Machine-learning estimates, not calculations

| compound | method | remark | W_sep [J m⁻²] |
|---|---|---|---|
| orthorhombic Y3Ge4(001) on top of tetragonal TlInSe2(100) | ML-r2SCAN+rVV10 | this method failed a lab check: work of separation | 0.87 |